crystal & method & remark & elastic modulus [GPa] \\
\hline
melt-quenched amorphous Zn0.55Hf0.45Ox & ML-r2SCAN+rVV10 & a learned potential made the glass & 116 \\
a-Ti-La-O (cation ratio Ti:La = 80:20) & ML-r2SCAN+rVV10 & a learned potential made the glass & 112 \\